The following values are all machine-learning estimates of the named functional's results, rather than calculations or measurements. Some random noise has been added.

For the binding energy (cost of moving the two defects far apart, all species neutral) for the first-neighbour pair formed by the C adatom and an added Hf atom on top of the layer in monolayer MoTe2, the ML-estimated HSE06 value is 0.45 eV.
At the ML-estimated HSE06 level, the stepwise interstitial binding energy for Cu at an interstitial site bound to a vacancy with one Bi on neighbouring lattice sites in Ge (Fd-3m) (remark: all defects neutral) is 3.02 eV.
For substitutional Se on the Si site as a nearest neighbour of interstitial Ti in Si, the binding energy (drop in energy from two distant neutral defects to one neutral pair) expected from ML-estimated HSE06 is 1.12 eV.
For the solute segregation energy (energy with the dopant at its preferred interface site less that with it in the semiconductor) of an extra Ag atom between lattice sites at an interface site in the FeGe/Ge(001) stack (remark: an idealized interface), ML-estimated r2SCAN yields -1.6 eV.
For a pair of adjacent defects in monolayer MoSe2 comprising an extra Li atom on the monolayer and substitutional F on the Se site, we find the ML-estimated HSE06 neutral complex binding energy to be about 1.5 eV.
Within ML-estimated HSE06, the interstitial-to-cluster binding energy for an extra B atom between lattice sites added to a vacancy decorated with three C on adjacent substitutional sites in Ge (Fd-3m) (remark: all defects neutral) comes to about 4.37 eV.
If you need the pairwise binding energy for the 1NN complex of an interstitial N atom with one Bi atom in place of a host Ga atom in zinc-blende GaP (remark: all defects neutral), ML-estimated HSE06 gives about 1.83 eV.
Result for the Te-on-Ge substitution at the Ge(001) face beneath a layer of Ti3Cu4 (remark: an idealized interface), ML-estimated r2SCAN level, segregation energy (minimum dopant energy over interface sites minus its energy within the semiconductor): -2.31 eV.
We report the ML-estimated r2SCAN energy of segregation (dopant at the optimal interface site minus dopant in the semiconductor) for a substitutional B atom at the plane of contact between AuCu and Si(001) (remark: an idealized interface) as -0.44 eV.
The predicted neutral-pair binding energy for the Na interstitial directly beside Zn on the Sr sublattice in tetragonal SrTiO3, using ML-estimated HSE06, is about 2.4 eV.
As for a single Bi atom replacing Cu next to the Si_O substitutional defect in Cu2O, the binding energy (neutral pair relative to its separate neutral parts, positive if bound) with ML-estimated HSE06 comes out at 1.8 eV.
With the ML-estimated r2SCAN functional, the dopant segregation energy (positive if the dopant prefers the semiconductor interior to every interface site) for an interface between ErSi and Ge(110) containing a substitutional Mg atom (remark: an idealized interface) works out to -1.2 eV.
The ML-estimated r2SCAN prediction for the energy of segregation (dopant at the optimal interface site minus dopant in the semiconductor) of Ru at an interstitial site at the buried interface of BaGe (relaxed from COD 2311050)-covered Si(001) (remark: an idealized interface) is -0.9 eV.
The short answer is that the ML-estimated HSE06 incremental interstitial binding energy for Li at an interstitial site trapped by the SiV complex in germanium (remark: all defects neutral) is about 1.8 eV.
